1. Ag3AsO4 (space group P-43n), neutral O vacancy, O-rich: ML-r2SCAN meta-GGA formation energy E_f 1.8 eV
2. KTi4C5 (space group R-3m), neutral C vacancy, C-rich: ML-r2SCAN meta-GGA formation energy E_f -0.3 eV